- interface of InAlAs (43.75% In) with Al0.4375Ga0.5625As0.375P0.625, coherently strained to (001)-oriented ZnSe: ML-HSE06 + SOC (remark: this method failed a lab check) band offset VBM(In0.4375Al0.5625As) − VBM(Al0.4375Ga0.5625As0.375P0.625) 0.29 eV
- interface of AlAsP (75% P) with ZnSSe (87.5% Se), coherently strained to (001)-oriented In0.0625Ga0.9375As: ML-HSE06 + SOC (remark: this method failed a lab check) band offset VBM(AlAs0.25P0.75) − VBM(ZnS0.125Se0.875) 0.24 eV
- Ge0.9375Sn0.0625/Si0.15625Ge0.84375 on Si0.5Ge0.5(001): ML-HSE06 + SOC (remark: this method failed a lab check) band offset VBM(Ge0.9375Sn0.0625) − VBM(Si0.15625Ge0.84375) 0.30 eV
- Hg0.6875Zn0.3125S0.0625Te0.9375/Cd0.6875Mg0.3125Te on CdTe(001): ML-HSE06 + SOC (remark: this method failed a lab check) band offset VBM(Hg0.6875Zn0.3125S0.0625Te0.9375) − VBM(Cd0.6875Mg0.3125Te) 0.57 eV
- interface of GaAsSb (93.75% Sb) with Al0.75Ga0.25As0.25Sb0.75, coherently strained to (001)-oriented In0.3125Ga0.6875As: ML-HSE06 + SOC (remark: this method failed a lab check) band offset VBM(GaAs0.0625Sb0.9375) − VBM(Al0.75Ga0.25As0.25Sb0.75) 0.50 eV
- CdS0.75Te0.25/In0.625Ga0.375P on GaAs(001): ML-HSE06 + SOC (remark: this method failed a lab check) band offset VBM(CdS0.75Te0.25) − VBM(In0.625Ga0.375P) -0.04 eV
- interface of SiGe (50% Ge) with SiGe (46.875% Ge), coherently strained to (110)-oriented Ge: ML-HSE06 + SOC (remark: this method failed a lab check) band offset VBM(Si0.5Ge0.5) − VBM(Si0.53125Ge0.46875) 0.02 eV
- interface of InGaAs (37.5% In) with GaAs, coherently strained to (001)-oriented In0.3125Ga0.6875As: ML-HSE06 + SOC (remark: this method failed a lab check) band offset VBM(In0.375Ga0.625As) − VBM(GaAs) -0.06 eV
- interface of InAlP (6.25% In) with In0.5Al0.25Ga0.25P, coherently strained to (001)-oriented InAs0.0625P0.9375: ML-HSE06 + SOC (remark: this method failed a lab check) band offset VBM(In0.0625Al0.9375P) − VBM(In0.5Al0.25Ga0.25P) -0.15 eV
- interface of SiGe (93.75% Ge) with SiGe (25% Ge), coherently strained to (001)-oriented Si: ML-HSE06 + SOC (remark: this method failed a lab check) band offset VBM(Si0.0625Ge0.9375) − VBM(Si0.75Ge0.25) 0.73 eV
- interface of In0.125Al0.25Ga0.625As0.25P0.25Sb0.5 with In0.5625Ga0.4375As0.3125Sb0.6875, coherently strained to (001)-oriented InP: ML-HSE06 + SOC (remark: this method failed a lab check) band offset VBM(In0.125Al0.25Ga0.625As0.25P0.25Sb0.5) − VBM(In0.5625Ga0.4375As0.3125Sb0.6875) -0.56 eV
- interface of ZnS with Al0.25Ga0.75As0.9375Sb0.0625, coherently strained to (001)-oriented AlAs0.8125Sb0.1875: ML-HSE06 + SOC (remark: this method failed a lab check) band offset VBM(ZnS) − VBM(Al0.25Ga0.75As0.9375Sb0.0625) -1.27 eV
- interface of ZnSe with GaAsP (75% P), coherently strained to (001)-oriented ZnSe: ML-HSE06 + SOC (remark: this method failed a lab check) band offset VBM(ZnSe) − VBM(GaAs0.25P0.75) -0.66 eV
- In0.875Ga0.125P/Al0.25Ga0.75As0.5625P0.4375 on Ge(110): ML-HSE06 + SOC (remark: this method failed a lab check) band offset VBM(In0.875Ga0.125P) − VBM(Al0.25Ga0.75As0.5625P0.4375) 0.01 eV
- interface of MgTe with InAsP (37.5% P), coherently strained to (001)-oriented InSb: ML-HSE06 + SOC (remark: this method failed a lab check) band offset VBM(MgTe) − VBM(InAs0.625P0.375) -0.95 eV
- interface of In0.5625Al0.4375As0.9375Sb0.0625 with InAsP (43.75% P), coherently strained to (001)-oriented InP: ML-HSE06 + SOC (remark: this method failed a lab check) band offset VBM(In0.5625Al0.4375As0.9375Sb0.0625) − VBM(InAs0.5625P0.4375) -0.01 eV
- interface of InGaAs (62.5% In) with Al0.0625Ga0.9375As0.4375Sb0.5625, coherently strained to (001)-oriented AlAs0.0625Sb0.9375: ML-HSE06 + SOC (remark: this method failed a lab check) band offset VBM(In0.625Ga0.375As) − VBM(Al0.0625Ga0.9375As0.4375Sb0.5625) -0.30 eV
- In0.6875Ga0.3125As/Hg0.375Mg0.625Se on In0.75Ga0.25As(110): ML-HSE06 + SOC (remark: this method failed a lab check) band offset VBM(In0.6875Ga0.3125As) − VBM(Hg0.375Mg0.625Se) 0.97 eV
- interface of InGaN (18.75% In) with InAlN (18.75% In), coherently strained to (0001)-oriented ZnO: ML-HSE06 + SOC (remark: this method failed a lab check) band offset VBM(In0.1875Ga0.8125N) − VBM(In0.1875Al0.8125N) 0.44 eV
- interface of In0.0625Al0.9375As0.3125Sb0.6875 with In0.0625Al0.25Ga0.6875Sb, coherently strained to (001)-oriented InAs: ML-HSE06 + SOC (remark: this method failed a lab check) band offset VBM(In0.0625Al0.9375As0.3125Sb0.6875) − VBM(In0.0625Al0.25Ga0.6875Sb) -0.48 eV
- interface of Ge with SiGe (6.25% Ge), coherently strained to (001)-oriented Si0.25Ge0.75: ML-HSE06 + SOC (remark: this method failed a lab check) band offset VBM(Ge) − VBM(Si0.9375Ge0.0625) 0.62 eV
- interface of Si0.8125Ge0.0625Sn0.125 with SiSn (6.25% Sn), coherently strained to (110)-oriented GaAs: ML-HSE06 + SOC (remark: this method failed a lab check) band offset VBM(Si0.8125Ge0.0625Sn0.125) − VBM(Si0.9375Sn0.0625) 0.10 eV
- interface of In0.6875Al0.25Ga0.0625As with Al0.875Ga0.125As0.5Sb0.5, coherently strained to (110)-oriented AlP: ML-HSE06 + SOC (remark: this method failed a lab check) band offset VBM(In0.6875Al0.25Ga0.0625As) − VBM(Al0.875Ga0.125As0.5Sb0.5) -0.12 eV
- Hg0.625Cd0.375S/In0.3125Ga0.6875As0.8125P0.1875 on Ge(001): ML-HSE06 + SOC (remark: this method failed a lab check) band offset VBM(Hg0.625Cd0.375S) − VBM(In0.3125Ga0.6875As0.8125P0.1875) -0.70 eV
- In0.9375Ga0.0625As/In0.25Al0.75As on GaSb(110): ML-HSE06 + SOC (remark: this method failed a lab check) band offset VBM(In0.9375Ga0.0625As) − VBM(In0.25Al0.75As) 0.15 eV
- In0.625Ga0.375As0.6875P0.3125/AlAs on In0.15Ga0.85As(001): ML-HSE06 + SOC (remark: this method failed a lab check) band offset VBM(In0.625Ga0.375As0.6875P0.3125) − VBM(AlAs) 0.53 eV
- interface of CdSe with CdSeTe (50% Te), coherently strained to (110)-oriented InSb: ML-HSE06 + SOC (remark: this method failed a lab check) band offset VBM(CdSe) − VBM(CdSe0.5Te0.5) -0.28 eV
- interface of In0.5625Al0.4375As0.75Sb0.25 with InAs, coherently strained to (110)-oriented Hg0.0625Cd0.9375Se: ML-HSE06 + SOC (remark: this method failed a lab check) band offset VBM(In0.5625Al0.4375As0.75Sb0.25) − VBM(InAs) 0.07 eV
- interface of GaSb with Zn0.4375Cd0.5625S0.6875Te0.3125, coherently strained to (001)-oriented InP: ML-HSE06 + SOC (remark: this method failed a lab check) band offset VBM(GaSb) − VBM(Zn0.4375Cd0.5625S0.6875Te0.3125) 1.40 eV
- InAs0.6875P0.3125/AlAs0.6875Sb0.3125 on GaSb(001): ML-HSE06 + SOC (remark: this method failed a lab check) band offset VBM(InAs0.6875P0.3125) − VBM(AlAs0.6875Sb0.3125) -0.09 eV
- interface of AlP with AlGaAs (43.75% Al), coherently strained to (001)-oriented GaAs: ML-HSE06 + SOC (remark: this method failed a lab check) band offset VBM(AlP) − VBM(Al0.4375Ga0.5625As) -0.68 eV
- interface of InAlN (31.25% In) with AlN, coherently strained to (0001)-oriented ZnO: ML-HSE06 + SOC (remark: this method failed a lab check) band offset VBM(In0.3125Al0.6875N) − VBM(AlN) 0.34 eV